## cubic MgRhIrSi (space group F-43m, No. 216), (210) face
ML-r2SCAN results
γ_surf: 1.73 J/m²

## Mg2ZnAs2 (space group Pmma), (001) surface
ML-r2SCAN results
γ_surf: 0.60 J/m²

## MoRuAs2 (space group P21), (001) surface
ML-r2SCAN results
γ_surf: 1.33 J/m²

## orthorhombic ScSCl (space group Pmmn, No. 59), (100) face
ML-r2SCAN results
γ_surf: 0.25 J/m²

## orthorhombic LaPtIn₂ (space group Pmn2₁, No. 31), (100) face
ML-r2SCAN results
γ_surf: 1.01 J/m²

## rhombohedral La₂Pd₅Ge₂ (space group R-3m, No. 166), (0001) face
ML-r2SCAN results
γ_surf: 1.10 J/m²

## Ag3GeTe4 (space group I-42m), (112) surface
ML-r2SCAN results
γ_surf: 0.29 J/m²

## monoclinic LaAuOS (space group P2₁, No. 4), (100) face
ML-r2SCAN results
γ_surf: 0.60 J/m²